Machine-learning estimates for materials that may not exist (not simulated directly):

According to ML-r²SCAN, the (010) SmCoC2 surface (space group Cc) has a work function of 3.12 eV.

According to ML-r²SCAN, the (010) EuAlSb2 surface (space group Cmcm) has a work function of 4.33 eV.

According to ML-r²SCAN, the (001) Ni2Te surface (space group Pnma) has a work function of 4.40 eV.

At the ML-r²SCAN level, the (001) Ru2GaP surface (space group P4/mmm) shows a work function of 4.82 eV.

According to ML-r²SCAN, the (10-11) surface of Sc2C (space group P-31m) has a work function of 2.90 eV.

According to ML-r²SCAN, the (101) Mg3Fe4Co2Si6 surface (space group I4/mmm) has a work function of 4.10 eV.

At the ML-r²SCAN level, the (102) Fe3Pd3B2 surface (space group P2_1) shows a work function of 4.59 eV.

According to ML-r²SCAN, the (21-30) La2Rh4P3 surface (space group P-62m) has a work function of 3.27 eV.